Q: What does ML-r²SCAN with HSE06 band edges give for carbon incorporated on the phosphorus sublattice (C_P) in Sr₅Ga₂P₆ in Pbam (under the most favorable growth conditions for the defect) (remark: further charges may be stable)?
A: The E_f(q = -1, EF = E_VBM) is 3.57 eV.